Approximate values from a learned model for known or invented materials (not simulated directly):

ML-r2SCAN run on SbS₂I in I2₁2₁2₁, (010) surface finished: E_surf = 0.1 J/m²
ML-r²SCAN+rVV10 run on Ba₄SbNi₄ in C2/m finished: predicted band gap = 0.0 eV
ML-r²SCAN with HSE06 band edges run on Ba₂Y₂O₅ in C2/m, substitutional praseodymium impurity at the barium site (PrBa) (remark: further charges may be stable; 4f levels left out) finished: (0/−) CTL above the VBM = 4.4 eV
ML-r²SCAN with HSE06's shift run on amorphous Al₀.₆₅Hf₀.₂₄Zn₀.₁₁O₁.₅₆₅ (remark: a learned potential made the glass; this method failed a lab check) finished: predicted Tauc gap = 5.5 eV
ML-r²SCAN+rVV10 run on Sr₂GdBiH₂O in P2/c finished: effective mass of holes = 0.4 m_0
ML-r2SCAN run on Bi₁₁HgO₁₁(SO₃)₆F in P1 finished: K_0 = 47 GPa
ML-r²SCAN+rVV10 run on C₉H₁₂O₃S in P2₁ finished: electron effective mass m* = 5 m_0
ML-r²SCAN+rVV10 run on GaAsSe in P2₁/c finished: lattice contribution to the thermal conductivity at 300 K (directional average, single isotope per element, r2SCAN + BTE) = 6 W/(m·K)